formula & symmetry & method & shear modulus [GPa] \\
\hline
Bi$_{22}$ZrBa$_{14}$ & P$\bar{6}$ & ML-r²SCAN & 13.8 \\
Ti$_3$Al$_2$Ge$_2$O$_{13}$ & P31m & ML-r²SCAN & 88 \\